* Li3Zn (Fm-3m), neutral Zn vacancy, Zn-rich: ML-DFT (r2SCAN) formation enthalpy 0.7 eV
* rhombohedral Hf<sub>8</sub>AtH<sub>8</sub>Se<sub>8</sub>I<sub>7</sub> (R-3, no. 148): ML-r2SCAN+rVV10 hole effective mass m<sub>h</sub>* 1.4 mₑ
* RuO<sub>2</sub> (110) covered by Pb (111): ML-r2SCAN+rVV10 (remark: this method failed a lab check) work of separation 1.5 J m⁻²
* Cr2Ni3PdS8 (P1): ML-DFT (r2SCAN) compression modulus 78 GPa